compound & symmetry & system & method & result \\
\hline
Ga2Rh5ZrB & Cm & - & ML-r2SCAN, quasi-harmonic to first order & direction-averaged linear expansion coefficient αL(300 K) computed with the r2SCAN functional 9 ppm/K \\
CeGe2Zr & Fm-3m, No. 225 & (1 0 0) facet & ML-r²SCAN & work function Φ 3.8 eV \\